Rough figures, taken from calculations and perturbed at random

HfZrO4 (Pc), C on O's site next to Sc on Hf's site, an ordered alloy by approximate HSE06 -> complex binding energy for (C$_\text{O}$–Sc$_\text{Hf}$)′ formed from C$_\text{O}^{×}$ + Sc$_\text{Hf}$′ (isolated defects minus complex) 0.41 eV